Q: What does ML-r2SCAN+rVV10 give for Ca2Si(100) (Pnma)/Rb2S5(001) (P212121)?
A: The shortest interfacial contact distance is 2.5 Å.

Q: What does ML-r2SCAN+rVV10 give for ZrTe5(010) (Cmcm)/Ir3Ge7(100) (Im-3m)?
A: The shortest interfacial contact distance is 2.6 Å.

Q: What does ML-r2SCAN+rVV10 give for Ca(100) (Fm-3m)/PtAl(110) (P213)?
A: The shortest interfacial contact distance is 2.8 Å.

Task: estimate the ML-r2SCAN+rVV10 result for Fm-3m NaCl(100) on R-3m KLaS2(10-14).
Answer: shortest interfacial contact distance 2.9 Å

Q: What does ML-r2SCAN+rVV10 give for Fm-3m SrF2(110) on P4mm BaTiO3(100)?
A: The shortest interfacial contact distance is 2.0 Å.

Task: estimate the ML-r2SCAN+rVV10 result for In(001) (I4/mmm)/Ge2Sb2Te5(0001) (P-3m1).
Answer: shortest interfacial contact distance 3.2 Å

Task: estimate the ML-r2SCAN+rVV10 result for LaBr3(10-10) (P63/m)/AlInN2(010) (Pmc21) [wurtzite (10-10)], fit 2.
Answer: shortest interfacial contact distance 2.4 Å

Q: What does ML-r2SCAN+rVV10 give for LiBr(100) (Fm-3m)/ZnAl2Te4(100) (I-4)?
A: The shortest interfacial contact distance is 3.3 Å.

Task: estimate the ML-r2SCAN+rVV10 result for P21/m Nb2Se3(10-1) on Pnnm PtO2(110).
Answer: shortest interfacial contact distance 2.0 Å

Q: What does ML-r2SCAN+rVV10 give for Mo5Si3(110) (I4/mcm)/GeSe(100) (Pnma)?
A: The shortest interfacial contact distance is 2.5 Å.

Task: estimate the ML-r2SCAN+rVV10 result for ThGe(100) (Fm-3m)/SrIn2O4(100) (Pnma).
Answer: shortest interfacial contact distance 2.2 Å

Q: What does ML-r2SCAN+rVV10 give for Ca3Ti2O7(100) (Cmc21)/AlInN2(100) (Pmc21) [wurtzite (11-20)], fit 2?
A: The shortest interfacial contact distance is 1.8 Å.

Task: estimate the ML-r2SCAN+rVV10 result for R-3m Sb(0001) on I41/amd Sn(101).
Answer: shortest interfacial contact distance 3.0 Å

Q: What does ML-r2SCAN+rVV10 give for Pnma Ir2Si(010) on Fm-3m CaO(100)?
A: The shortest interfacial contact distance is 1.8 Å.

Q: What does ML-r2SCAN+rVV10 give for YMg(100) (Pm-3m)/ZnTe(110) (F-43m)?
A: The shortest interfacial contact distance is 2.8 Å.

Q: What does ML-r2SCAN+rVV10 give for Fm-3m HfC(100) on P42/mnm RuIn3(001)?
A: The shortest interfacial contact distance is 2.2 Å.

Task: estimate the ML-r2SCAN+rVV10 result for Pr2O2Se(01-11) (P-3m1)/SrTiO3(100) (Pm-3m).
Answer: shortest interfacial contact distance 1.9 Å

Q: What does ML-r2SCAN+rVV10 give for Fm-3m YB12(110) on P4/nmm LaSF(001)?
A: The shortest interfacial contact distance is 1.9 Å.

Q: What does ML-r2SCAN+rVV10 give for CuScO2(11-20) (P63/mmc)/Cu3PSe4(110) (Pmn21)?
A: The shortest interfacial contact distance is 2.0 Å.

Q: What does ML-r2SCAN+rVV10 give for Immm Rb2PtS2(001) on Fm-3m CrN(100)?
A: The shortest interfacial contact distance is 3.1 Å.

Q: What does ML-r2SCAN+rVV10 give for Pm-3m LiTl(100) on P6/mmm HfB2(10-11)?
A: The shortest interfacial contact distance is 2.3 Å.

Task: estimate the ML-r2SCAN+rVV10 result for CsICl2(10-11) (R-3m)/ZnF2(100) (P42/mnm).
Answer: shortest interfacial contact distance 2.5 Å

Task: estimate the ML-r2SCAN+rVV10 result for CuSe2(101) (Pnnm)/ThTe(110) (Pm-3m).
Answer: shortest interfacial contact distance 2.8 Å

Q: What does ML-r2SCAN+rVV10 give for I4/mmm Rb2HgO2(001) on Pnma BaCu2S2(001)?
A: The shortest interfacial contact distance is 2.0 Å.

Q: What does ML-r2SCAN+rVV10 give for CoSi(100) (P213)/Mo2N(100) (I41/amd), fit 4?
A: The shortest interfacial contact distance is 2.0 Å.

Q: What does ML-r2SCAN+rVV10 give for PbZrO3(001) (Pbam)/V2O5(001) (P21/m)?
A: The shortest interfacial contact distance is 2.4 Å.

Q: What does ML-r2SCAN+rVV10 give for ZrSi2(010) (Cmcm)/ScGe(010) (Cmcm)?
A: The shortest interfacial contact distance is 2.7 Å.

Q: What does ML-r2SCAN+rVV10 give for MoTe2(0001) (P63/mmc)/BaTe(100) (Fm-3m)?
A: The shortest interfacial contact distance is 3.8 Å.

Task: estimate the ML-r2SCAN+rVV10 result for Au(110) (Fm-3m)/BaHfN2(001) (P4/nmm).
Answer: shortest interfacial contact distance 2.3 Å

Task: estimate the ML-r2SCAN+rVV10 result for BaSiO3(001) (P212121)/Sr3SiO(010) (Pnma), fit 2.
Answer: shortest interfacial contact distance 2.4 Å

Task: estimate the ML-r2SCAN+rVV10 result for SmRh(100) (Pm-3m)/LiF(100) (Fm-3m).
Answer: shortest interfacial contact distance 2.5 Å

Q: What does ML-r2SCAN+rVV10 give for TaVO5(100) (Pnma)/AlAs(110) (F-43m)?
A: The shortest interfacial contact distance is 1.8 Å.